# Values estimated by a neural network for real and hypothetical materials (not first-principles results)

Task: estimate the ML-r²SCAN+rVV10 result for Sr<sub>2</sub>(ThN<sub>2</sub>)I<sub>2</sub> (C2/m).
Answer: DOS effective mass m<sub>d</sub>* of the conduction band 1.13 mₑ

Q: What does ML-r²SCAN+rVV10 give for C7H24NNaO5S2 (P-1)?
A: The DOS effective mass m<sub>d</sub>* of the conduction band is 5.5 mₑ.

Q: What does ML-r2SCAN give for CaAsSe<sub>2</sub>Br (P2<sub>1</sub>/m)?
A: The DOS effective mass m<sub>d</sub>* of the conduction band is 0.71 mₑ.

Q: What does ML-r²SCAN+rVV10 give for Cs<sub>2</sub>Tb<sub>2</sub>Te<sub>3</sub>O (P3m1)?
A: The DOS effective mass m<sub>d</sub>* of the conduction band is 1.03 mₑ.

Task: estimate the ML-r²SCAN+U result for Na<sub>3</sub>Sc<sub>3</sub>MnO<sub>8</sub> (R-3m).
Answer: DOS effective mass m<sub>d</sub>* of the conduction band 2.18 mₑ

Task: estimate the ML-r²SCAN+rVV10 result for C18H30S2 (P-1).
Answer: DOS effective mass m<sub>d</sub>* of the conduction band 4.5 mₑ

Q: What does ML-r²SCAN+U give for YCrSi<sub>2</sub>O<sub>8</sub> (P2/c)?
A: The DOS effective mass m<sub>d</sub>* of the conduction band is 6.1 mₑ.

Task: estimate the ML-r2SCAN result for LaCdGaTiO6 (P1).
Answer: DOS effective mass m<sub>d</sub>* of the conduction band 2.31 mₑ

Q: What does ML-r²SCAN+rVV10 give for TlBiSnS3 (P21/m)?
A: The DOS effective mass m<sub>d</sub>* of the conduction band is 0.54 mₑ.

Q: What does ML-r2SCAN give for Rb<sub>2</sub>LiAsO<sub>4</sub> (C2/m)?
A: The DOS effective mass m<sub>d</sub>* of the conduction band is 0.48 mₑ.

Q: What does ML-r²SCAN+rVV10 give for C<sub>5</sub>HFClN<sub>3</sub>S (P2<sub>1</sub>/c)?
A: The DOS effective mass m<sub>d</sub>* of the conduction band is 6.2 mₑ.

Task: estimate the ML-r²SCAN+rVV10 result for C<sub>20</sub>H<sub>20</sub>Cl<sub>2</sub>N<sub>2</sub>O<sub>4</sub> (P-1).
Answer: DOS effective mass m<sub>d</sub>* of the conduction band 6.4 mₑ

Q: What does ML-r2SCAN give for CaSbO<sub>2</sub>Br (P2<sub>1</sub>/m)?
A: The DOS effective mass m<sub>d</sub>* of the conduction band is 1.75 mₑ.

Task: estimate the ML-r²SCAN+rVV10 result for Hf(SO<sub>3</sub>)<sub>2</sub> (P-3m1).
Answer: DOS effective mass m<sub>d</sub>* of the conduction band 2.25 mₑ

Q: What does ML-r²SCAN+rVV10 give for C<sub>20</sub>H<sub>12</sub>F<sub>4</sub>O<sub>2</sub> (P2<sub>1</sub>/c)?
A: The DOS effective mass m<sub>d</sub>* of the conduction band is 6.2 mₑ.

Task: estimate the ML-r²SCAN+U+rVV10 result for CaSn<sub>2</sub>Br<sub>6</sub> (C2/m).
Answer: DOS effective mass m<sub>d</sub>* of the conduction band 0.82 mₑ

Q: What does ML-r²SCAN+rVV10 give for Ba<sub>2</sub>TeO (P4/nmm)?
A: The DOS effective mass m<sub>d</sub>* of the conduction band is 0.52 mₑ.

Task: estimate the ML-r2SCAN result for AgRhO<sub>2</sub> (Fd-3m).
Answer: DOS effective mass m<sub>d</sub>* of the conduction band 1.21 mₑ

Q: What does ML-r2SCAN give for Ti(SO<sub>4</sub>)(OH)<sub>2</sub> (P2<sub>1</sub>/c)?
A: The DOS effective mass m<sub>d</sub>* of the conduction band is 9.7 mₑ.

Task: estimate the ML-r²SCAN+U result for Fe<sub>2</sub>MnO<sub>4</sub>(AsO<sub>4</sub>) (I-4m2).
Answer: DOS effective mass m<sub>d</sub>* of the conduction band 4.1 mₑ

Task: estimate the ML-r²SCAN+rVV10 result for K<sub>3</sub>I<sub>2</sub>Cl (P-3m1).
Answer: DOS effective mass m<sub>d</sub>* of the conduction band 0.38 mₑ

Q: What does ML-r²SCAN+rVV10 give for AgZn<sub>2</sub>InSe<sub>4</sub> (I-4)?
A: The DOS effective mass m<sub>d</sub>* of the conduction band is 0.094 mₑ.

Q: What does ML-r2SCAN give for Ag2ZnSiO4 (I-42m)?
A: The DOS effective mass m<sub>d</sub>* of the conduction band is 0.30 mₑ.

Q: What does ML-r2SCAN give for LiNdGeO<sub>4</sub> (Pbcn)?
A: The DOS effective mass m<sub>d</sub>* of the conduction band is 0.52 mₑ.

Q: What does ML-r2SCAN give for Cs<sub>3</sub>BiV<sub>2</sub>O<sub>8</sub> (P-3m1)?
A: The DOS effective mass m<sub>d</sub>* of the conduction band is 6.8 mₑ.

Task: estimate the ML-r²SCAN+rVV10 result for Ra<sub>4</sub>OS<sub>3</sub> (Pmm2).
Answer: DOS effective mass m<sub>d</sub>* of the conduction band 0.52 mₑ

Q: What does ML-r²SCAN+rVV10 give for C9H8ClNS2 (P-1)?
A: The DOS effective mass m<sub>d</sub>* of the conduction band is 5.5 mₑ.

Task: estimate the ML-r2SCAN result for CuBe2GaTe4 (I-42m).
Answer: DOS effective mass m<sub>d</sub>* of the conduction band 0.71 mₑ

Q: What does ML-r²SCAN+U give for Sr<sub>4</sub>FeO<sub>5</sub> (C2/m)?
A: The DOS effective mass m<sub>d</sub>* of the conduction band is 1.10 mₑ.

Q: What does ML-r²SCAN+rVV10 give for Ge<sub>32</sub>H<sub>16</sub>I<sub>2</sub>Zn<sub>8</sub>Sn (P-1)?
A: The DOS effective mass m<sub>d</sub>* of the conduction band is 0.51 mₑ.

Task: estimate the ML-r2SCAN result for KHP<sub>2</sub>O<sub>6</sub> (P-1).
Answer: DOS effective mass m<sub>d</sub>* of the conduction band 0.56 mₑ

Q: What does ML-r2SCAN give for CaZr<sub>3</sub>Co<sub>2</sub>PdO<sub>12</sub> (I-42m)?
A: The DOS effective mass m<sub>d</sub>* of the conduction band is 4.8 mₑ.